Values estimated by a neural network for possibly hypothetical materials (not simulated directly):

With ML-r2SCAN+U, we obtain for triclinic InCu$_{2}$AsO$_{6}$ (#1) (300 K) a lattice thermal conductivity of 6 W/(m K).